Neural-network predictions for real and hypothetical materials (not simulated directly):

1. Sr3Ge2O7 (Cmcm), (001) surface, from the bulk band edges: ML-DFT-r2SCAN IP 5.7 eV
2. Ca2 O24 Sr8 Zr7(40-41) surface (P-6m2), from the bulk band edges: ML-DFT-r2SCAN IP 4.8 eV
3. As2 Ba2 Cu1 O8(100) surface (C2/m), from the bulk band edges: ML-DFT-r2SCAN IP 6.2 eV
4. Cs2 Ge4 K1 Li12 Na1 O16(010) surface (P-1), from the bulk band edges: ML-DFT-HSE06 IP 5.2 eV